Mg3CdTe4 in Fdd2
functional: ML-r2SCAN+rVV10 and r2SCAN
maximum effective transverse piezoelectric stress constant of a clamped thin film: 0.15 C/m²

ordered CdTe0.8Se0.2 in No. 160
functional: ML-r2SCAN+rVV10 and r2SCAN
maximum effective transverse piezoelectric stress constant of a clamped thin film: 0.11 C/m²

SrZnOSe in No. 186
functional: ML-r2SCAN
maximum effective transverse piezoelectric stress constant of a clamped thin film: 0.5 C/m²

SrCdOSe in No. 186
functional: ML-r2SCAN
maximum effective transverse piezoelectric stress constant of a clamped thin film: 0.6 C/m²

BiBa(O2)2 in No. 5
functional: ML-r2SCAN
maximum effective transverse piezoelectric stress constant of a clamped thin film: 0.35 C/m²

ordered ZnSnAs1.5P0.5 in No. 5
functional: ML-r2SCAN
maximum effective transverse piezoelectric stress constant of a clamped thin film: 0.08 C/m²

AsTeS2 in No. 1
functional: ML-r2SCAN
maximum effective transverse piezoelectric stress constant of a clamped thin film: 0.24 C/m²

ZrThTe3Se in No. 36
functional: ML-r2SCAN+rVV10 and r2SCAN
maximum effective transverse piezoelectric stress constant of a clamped thin film: 0.23 C/m²